Estimates, from a fitted model

ML-estimated Youngs modulus [GPa]:
Re$_{0.97}$Mo$_{0.03}$ 443
Ti$_{0.83}$W$_{0.17}$C 495
ZnTeCl$_{4}$N$_{2}$ 17.6
tetragonal Cu$_{4}$Lu (space group P4/mbm, #127) 115
Ti$_{2}$Hf$_{3}$V$_{2}$As 172
tetragonal NdB$_{2}$ (space group I4/mmm, #139) 259
Sc3PCo2 148
SnSr$_{4}$P$_{2}$O$_{11}$ 112